Surrogate-model predictions

| Compound | Space group | Case | Theory | Remark | Result |
|---|---|---|---|---|---|
| 4H-SiC | P63mc | Sb atom occupying a C site paired with Ti at a Si site | estimated HSE06 | - | binding energy of the +1 complex 0.57 eV |
| polar orthorhombic HfO2 | - | Sc substituting for Hf immediately neighbouring the Ta_Hf substitutional defect | surrogate HSE06 | shallow levels aren't counted | transition level above valence band (0/-1) 4.85 eV |
| diamond cubic silicon | - | vanadium interstitial defect adjacent to a Ni interstitial defect | estimated HSE06 hybrid DFT | - | complex binding energy (energy cost of separating the pair) for Fermi energy at mid-gap 0.33 eV |